{"compound": "Sc₂Ti₂O₇–4H-SiC interface", "method": "ML-r²SCAN with hybrid band edges", "remark": "a learned potential made the glass; this method failed a lab check", "electron barrier [eV]": -0.20}
{"compound": "As₂Zr₂O₉–GaN interface", "method": "ML-r²SCAN with hybrid band edges", "remark": "a learned potential made the glass; this method failed a lab check", "electron barrier [eV]": 1.87}
{"compound": "NbSn2 on c-BN(110)", "method": "ML-r²SCAN with HSE06 band edges", "remark": "this method failed a lab check", "electron barrier [eV]": 2.55}
{"compound": "amorphous 71.1SiO₂·25.8TiO₂·3.1La₂O₃", "method": "an ML model of a learned potential", "density [g/cm³]": 2.71}
{"compound": "CaNiSi2O6", "space_group": "C2/c", "system": "(111) surface", "method": "ML-RPBE", "adsorption energy of N by RPBE [eV]": 2.29}
{"compound": "cubic InP(100) covered by hexagonal WSe₂(0001)", "method": "ML-r²SCAN+rVV10", "remark": "this method failed a lab check", "work of separation [J/m²]": 0.35}
{"compound": "monoclinic YCu₁₁Zn", "space_group": "C2/m", "method": "ML-r²SCAN", "phonon-limited resistivity at 300 K [μΩ cm]": 8.9}
{"compound": "Cu3TaS3", "space_group": "R3m", "method": "ML-HSE", "estimated band gap [eV]": 1.37}